Every entry in this file is a machine-learned estimate of what the listed functional would return, not a calculated or measured result. Some random noise has been added.

What does ML-HSE06 give for the pair binding strength (energy by which the neutral pair lies below its separate neutral constituents) of the 1NN complex of a single Nb interstitial with one Pt atom in an interstitial position in ZrSiO4 (I41/amd)? 2.6 eV.
Within the ML-r2SCAN approximation, the interfacial work of separation for Al(001) in contact with Ga2O3(010) (β-gallia structure) across an interface containing P at 5.8 atoms per nm² (remark: not checked against measurements) takes the value 1.2 J/m².
ML-HSE06 | a defect pair in SiGe, ordered as zinc blende (the real alloy is random) with Li on the Si sublattice next to interstitial Hf | pairing energy (isolated neutral defects minus neutral pair, positive if bound) | 2.64 eV
Question: For one Se atom in place of a host O atom and N at a site normally held by O on neighbouring sites in monoclinic HfO2 (remark: all defects neutral), what is the pairwise binding energy in ML-HSE06? Answer: about 0.1 eV.
If ML-r2SCAN is used for the Li_i defect at the Si(001) face beneath a layer of Sr (remark: an idealized interface), the resulting dopant segregation energy (best interface site relative to the semiconductor interior, negative if the interface is preferred) is about -0.53 eV.
For an interstitial Ta atom where NiSi2 meets Ge(111) (remark: an idealized interface), the ML-r2SCAN segregation energy (dopant energy at the best interface site minus that inside the semiconductor) is about -4.1 eV.
